Learned estimates of DFT results for known or invented materials

With an ML model of a dielectric-dependent hybrid + spin-orbit coupling, we obtain for Ba0.5Sr0.5Hf0.25Ti0.75O3/Ba0.5Sr0.5Sn0.25Ti0.75O3 on KNbO3(001) (remark: this method failed a lab check) an electron barrier from the first layer into the second of 0.0 eV. Calculations on ScCu4In (F-43m, #216) with ML-r2SCAN yield an energy of formation of -0.3 eV/atom. With an ML model of the study of adsorption in HSE06 (starting from r2SCAN's structures), we obtain for a (2-10)-oriented surface of C16H14ClNO4 (P-1, #2) an adsorption energy of OH by HSE06 of 1.4 eV. Calculations on Cu vacancy hopping in MnCu3 (Pm-3m, #221) (path: the easiest) with ML-r2SCAN on a learned potential's paths yield a migration barrier of 0.7 eV. With ML-r2SCAN+rVV10, we obtain for Li8ThTe6 (R-3, #148) a mean electron mass of 1.3 m_e. Calculations on the (103) surface of Ho2O2Se (I4/mmm) with ML-r2SCAN (remark: 4f levels left out) yield an ionization energy of 4.3 eV. Calculations on LiCa3OsO6 (R-3c, #167) with ML-r2SCAN and HSE06 yield an electronic permittivity of 4.1. With ML-r2SCAN, we obtain for Mn3Pd4In (Pmma) a bulk modulus of 136 GPa. With ML-r2SCAN+rVV10 with HSE06 band edges, we obtain for PtSe2 monolayer contacted by Tl (0001) (remark: this method failed a lab check) an electron barrier of 0.6 eV. With ML-r2SCAN+rVV10, we obtain for Sr4GeTe5 (I4, #79) a predicted band gap of 2.1 eV. With ML-r2SCAN+rVV10 with HSE06 band edges, we obtain for the Te_Sb defect in Ca6Sb2AsP (P2_1/c, #14) (remark: further charges may be stable) a transition level above valence band (+1/0) of 1.7 eV. Calculations on BeGa4P4Se (Pmn21) with ML-HSE06 yield an electronic permittivity of 8. Calculations on a dilute Ru solute in Al (Im-3m) with ML-r2SCAN yield a heat of solution from its element of -1.9 eV. With ML-r2SCAN, we obtain for EuBi2O4I (P4/mmm, #123) a shear modulus of 38 GPa. With ML-PBEsol, we obtain for a (210)-oriented surface of CeMgSn (Pnma, #62) a work function of 3.7 eV. With ML-r2SCAN, we obtain for HfV2Se6 (P-1, #2) a predicted band gap of 0.0 eV. Calculations on Sn(OH)Br (P3, #143) with ML-r2SCAN+rVV10 yield a hole mass of 1.2 m_e. Calculations on BeTi on amorphous SiO2 with ML-r2SCAN (remark: a learned potential made the glass) yield a unrelaxed work of separation of 3.1 J/m². Calculations on W12Po2Se11S11 (P31m, #157) with ML-r2SCAN yield an electronic permittivity by r2SCAN of 12. With ML-r2SCAN, we obtain for Cu2TeSe3 (Cc, #9) a mean electron mass of 0.5 m_e. With ML-r2SCAN+U, we obtain for BaPd2F6 (P-3m1, #164) a predicted band gap of 1.8 eV. Calculations on a β-Al1.25In0.25Ga0.5O3/β-(AlxGa1−x)2O3 (x = 0.375) heterostructure grown on β-In0.25Ga1.75O3(−201) with an ML model of a dielectric-dependent hybrid + spin-orbit coupling (remark: this method failed a lab check) yield an electron barrier from the first layer into the second of -0.2 eV. With ML-r2SCANh, we obtain for SrMg2Ga2P4 (Cm, #8) (remark: without LO-TO splitting) a top optical phonon of 393 cm-1. With ML-HSE06, we obtain for the Tb_Zn defect in MgZnTe2 (P-4m2, #115) (remark: further charges may be stable; 4f levels left out) a transition level above valence band (+1/0) of 2.4 eV.